Neural-network predictions

[ML-r²SCAN+rVV10] cubic SrSe(100)/tetragonal ThOSe(001) stack: shortest distance across = 3.24 Å